## Ba₂ZrTe₄ [Pbam]
ML-HSE results
predicted VBM–CBM gap: 0.83 eV

## Ca₃Ga₂O₆ [Pmmn]
ML-HSE results
predicted VBM–CBM gap: 3.76 eV

## SnTe₇Se₈O₃₂ [P1]
ML-HSEsol results
predicted VBM–CBM gap: 4.22 eV

## Ca3BiP [Pmmn]
ML-GW (G0W0@r²SCAN) results
predicted VBM–CBM gap: 1.54 eV